HfNb5Mo6 [C2/c] | ML-r2SCAN meta-GGA | root mean square (RMS) electron velocity on the Fermi surface 6.07 ×10⁵ m/s
tetragonal Bi₄Ir [I4₁/a] | ML-r2SCAN+rVV10 | root mean square (RMS) electron velocity on the Fermi surface 5.40 ×10⁵ m/s
monoclinic Sn₂Pt₈Ta [C2/m] | ML-r2SCAN meta-GGA | root mean square (RMS) electron velocity on the Fermi surface 3.31 ×10⁵ m/s
rhombohedral In₁₄Be₃Ba₇Sb₂P₁₁ [R-3m] | ML-r2SCAN+rVV10 | root mean square (RMS) electron velocity on the Fermi surface 3.64 ×10⁵ m/s
tetragonal VTiHf₄N₃ [I4/mmm] | ML-r2SCAN meta-GGA | root mean square (RMS) electron velocity on the Fermi surface 3.63 ×10⁵ m/s
monoclinic Y₃Np₃P₂RhSe₃ [C2/m] | ML-r2SCAN meta-GGA | root mean square (RMS) electron velocity on the Fermi surface 2.66 ×10⁵ m/s
Er4BiTeSe2 [P2/m] | ML-r2SCAN+rVV10 | root mean square (RMS) electron velocity on the Fermi surface 5.70 ×10⁵ m/s
hexagonal Au₁₅In₂Nb₃Y₂₀ [P-6m2] | ML-r2SCAN meta-GGA | root mean square (RMS) electron velocity on the Fermi surface 2.40 ×10⁵ m/s
hexagonal CuMg₄La [P-62m] | ML-r2SCAN meta-GGA | root mean square (RMS) electron velocity on the Fermi surface 3.85 ×10⁵ m/s
hexagonal In₃Rh₂CuSc₃ [P-62m] | ML-r2SCAN meta-GGA | root mean square (RMS) electron velocity on the Fermi surface 3.96 ×10⁵ m/s
hexagonal Hf₂MgGe₆ [P6/mmm] | ML-r2SCAN meta-GGA | root mean square (RMS) electron velocity on the Fermi surface 7.17 ×10⁵ m/s
GaCaCo [C2/m] | ML-r2SCAN meta-GGA | root mean square (RMS) electron velocity on the Fermi surface 3.92 ×10⁵ m/s
trigonal Al₂Ga₂Y [P-3m1] | ML-r2SCAN meta-GGA | root mean square (RMS) electron velocity on the Fermi surface 8.1 ×10⁵ m/s
hexagonal PtCo₃ [P6₃/mmc] | ML-r2SCAN meta-GGA | root mean square (RMS) electron velocity on the Fermi surface 5.66 ×10⁵ m/s
tetragonal Rh₇Ru₈Mg₁₆HfLa₈ [I4/mmm] | ML-r2SCAN meta-GGA | root mean square (RMS) electron velocity on the Fermi surface 3.44 ×10⁵ m/s
monoclinic Pd₂Cu₃Ni [C2/m] | ML-r2SCAN meta-GGA | root mean square (RMS) electron velocity on the Fermi surface 4.41 ×10⁵ m/s
MgRu3Rh12 [P4/mmm] | ML-r2SCAN meta-GGA | root mean square (RMS) electron velocity on the Fermi surface 4.00 ×10⁵ m/s
tetragonal Pd₆NbSr [P4/mmm] | ML-r2SCAN meta-GGA | root mean square (RMS) electron velocity on the Fermi surface 4.94 ×10⁵ m/s
hexagonal GaMgCe [P-62m] | ML-r2SCAN meta-GGA | root mean square (RMS) electron velocity on the Fermi surface 2.40 ×10⁵ m/s
cubic GaAg₆Sr₁₂ [Im-3] | ML-r2SCAN meta-GGA | root mean square (RMS) electron velocity on the Fermi surface 2.43 ×10⁵ m/s
BaSr2ZnIn4Pt2 [I4] | ML-r2SCAN meta-GGA | root mean square (RMS) electron velocity on the Fermi surface 4.95 ×10⁵ m/s
tetragonal Ir₄CuZr₄Mg [P-4] | ML-r2SCAN meta-GGA | root mean square (RMS) electron velocity on the Fermi surface 3.26 ×10⁵ m/s
tetragonal Co₄Y [I4/mmm] | ML-r2SCAN meta-GGA | root mean square (RMS) electron velocity on the Fermi surface 3.70 ×10⁵ m/s
rhombohedral Al₃O₂ [R-3m] | ML-r2SCAN meta-GGA | root mean square (RMS) electron velocity on the Fermi surface 9.0 ×10⁵ m/s
orthorhombic Zn₃Ca₂As [Fmmm] | ML-r2SCAN meta-GGA | root mean square (RMS) electron velocity on the Fermi surface 5.14 ×10⁵ m/s
Sr12Eu4MnFe7Os32 [P63mc] | ML-r2SCAN+U | root mean square (RMS) electron velocity on the Fermi surface 1.78 ×10⁵ m/s
orthorhombic Sc₄BTe₃ [Cmmm] | ML-r2SCAN meta-GGA | root mean square (RMS) electron velocity on the Fermi surface 4.23 ×10⁵ m/s
tetragonal AlPt₂Si [P4mm] | ML-r2SCAN meta-GGA | root mean square (RMS) electron velocity on the Fermi surface 8.4 ×10⁵ m/s
tetragonal Pt₁₀Pd₇NiZn₂ [P-4m2] | ML-r2SCAN meta-GGA | root mean square (RMS) electron velocity on the Fermi surface 3.20 ×10⁵ m/s
monoclinic Zr₄GeTe₅ [C2/m] | ML-r2SCAN+rVV10 | root mean square (RMS) electron velocity on the Fermi surface 4.27 ×10⁵ m/s
tetragonal Hg₄Au₃PtY₂ [P-4m2] | ML-r2SCAN meta-GGA | root mean square (RMS) electron velocity on the Fermi surface 6.55 ×10⁵ m/s
NbMn2Rh [Ama2] | ML-r2SCAN meta-GGA | root mean square (RMS) electron velocity on the Fermi surface 2.15 ×10⁵ m/s